Wherever a method is named below, the value is a machine-learned estimate of what it would give, not a calculation or measurement. Some random noise has been added.

The estimated HSE06 hybrid DFT result for the binding energy (positive if they attract) (between neutral defects) of Hf on Ce's site next to Te on O's site in ceria (CeO2) (Fm-3m) is 1.01 eV.
Our estimated HSE06 hybrid DFT estimate of the binding energy E<sub>b</sub> for neutral defects (positive if bound) for the (Cl<sub>i</sub> + Co<sub>i</sub>) complex in cassiterite (tin(IV) oxide) is 2.3 eV.
For the nearest-neighbour pair of a single B adatom and the N-on-Se substitution in 1L WSe2 (remark: all defects neutral), the estimated HSE06 hybrid DFT binding energy is 2.41 eV.
The binding energy (positive if they attract) (between neutral defects) for the Bᵢ–Cᵢ center in wurtzite zinc oxide, according to estimated HSE06 hybrid DFT, is 2.1 eV.
Note on Ta at an interstitial site next to Sr incorporated on the Zn sublattice (Ta_i–Sr_Zn) in B4 ZnO: complex binding energy (neutral defects, positive = bound) with estimated HSE06 hybrid DFT is 0.8 eV.
The estimated HSE06 hybrid DFT E_bind (energy cost of separating the pair) for neutral pair from neutral constituents for a complex of nitrogen in an interstitial position and iron in an interstitial position in rhombohedral lanthanum aluminium oxide (R-3c) is about 3.9 eV.
In the case of a defect pair of a tellurium atom occupying a sulfur lattice site and interstitial cobalt in zinc blende ZnS, the binding energy of the complex (neutral defects, > 0 is attractive) from estimated HSE06 hybrid DFT is 0.86 eV.
Based on estimated HSE06 hybrid DFT, the binding energy (positive = bound) for neutral pair from neutral constituents for the V_Zn–P_Zn complex in zinc-blende ZnSe (F-43m, #216) is estimated at 3.0 eV.
As for the chlorine-nitrogen pair (Clᵢ–Nᵢ) in dicopper oxide (Cu₂O) (#224), the binding energy of the complex (positive = bound) for neutral pair from neutral constituents with estimated HSE06 hybrid DFT comes out at 2.42 eV.
Q: What is the estimated HSE06 hybrid DFT binding energy (neutral defects, > 0 is attractive) for the barium–oxygen complex (Ba_Zn–O_S) in zinc blende ZnS (F-43m)? A: about 1.9 eV.
In the case of Cu on the W sublattice in the first coordination shell of an adsorbed Ag atom in 1L WS2, the pairing energy (isolated neutral defects minus neutral pair, positive if bound) from estimated HSE06 hybrid DFT is 2.2 eV.
Estimated HSE06 hybrid DFT puts the association energy (energy cost of separating the pair) for neutral pair from neutral constituents for the manganese–niobium complex (Mn_i–Nb_i) in Cu2O (Pn-3m, #224) at 2.5 eV.
In the case of Co on Ca's site next to La on Ca's site in CaF2 (Fm-3m), the E_bind (neutral defects, positive means attraction) from estimated HSE06 hybrid DFT is about 1.1 eV.
Evaluating the E_b (isolated defects minus complex) for neutral pair from neutral constituents for interstitial Cu next to interstitial Zr in ZnTe (F-43m) with estimated HSE06 hybrid DFT gives 0.5 eV.
The estimated HSE06 hybrid DFT pairwise binding energy for the W adatom adjacent to Br at a site normally held by S in 1L MoS2 (remark: all defects neutral) is about 2.0 eV.
